Predictions of a model fitted to DFT for real and hypothetical materials (not first-principles results)

[ML-r²SCAN] HfNbCS [#119]: interband ε_2 at 0.75 eV = 33